Estimates, from a fitted model

For each compound: ML-estimated band gap energy [eV]; ML-estimated bulk modulus [GPa]; ML-estimated Debye temperature [K]
V3BrO | 0.73 76 300
RbYCr2O8 | 2.45 47.6 310
Ga0.97Hg0.03Sb0.9Te0.1 | 0.68 56 250
Na3CsCr2Se5 | 1.28 26.6 200
Li2SiTe3 | 1.83 24.8 170
Nd0.04La0.96FeAsO | 0.37 88 320
KBa2Sb3O10 | 3.38 110 420
Ga2Pb2S5 | 2.27 37.7 210
MgTi0.81Zr0.19O3 | 3.83 165 680
Y3In3Ga2S12 | 2.46 63 290
Cs0.97K0.03Cl | 8.09 17.9 170
ReC5Br0.8I0.2O5 | 2.86 13.6 190
PbO0.55Se0.35S0.099Mo0.001 | 1.02 37.7 160
Ba2Y0.98Yb0.02NbO6 | 3.85 146 460
K3Ta2SbS11 (Cc, monoclinic) | 2.15 19.2 200
CdH3BrO5 | 4.81 27.5 260
Cd0.5Mn0.5I2 | 3.42 19.3 130
Ti0.7Tl2Mo8.3S11 | 0.74 57 240
NbCrCdRuO8 | 1.22 120 390
SrCoSeO | 1.49 60 260
LaZnSO | 3.08 78 310
Sr0.7ZrZn0.3As2 (Pna21, orthorhombic) | 0.63 71 290
Dy3Al0.5Si0.95Ge0.05S7 | 2.61 74 310
Sm3TeO6Cl3 | 3.62 96 330
ErAgSe1.8O0.2 | 1.80 65 210
Mg2W3S8 | 1.40 89 320
Er4InScS9 | 1.93 78 290
YBiP2O8 | 4.48 94 410
Ba(ZnN)2 (P-3m1, trigonal) | 1.48 95 380
Cu0.68Ag0.3In0.99Ga0.01Te2 | 0.93 40.0 180
Li0.26Ag0.74AsSe2 | 1.59 31.6 180
Cs3Si3Eu3Ag2S13 | 1.75 32.3 190